The point defect v_Th in monoclinic Rb2CaThS4 [P2/m, #10] was studied in ML-hybrid DFT (HSE06) (remark: further charges may be stable), where its (0/−1) level relative to the valence band maximum equals 1.47 eV.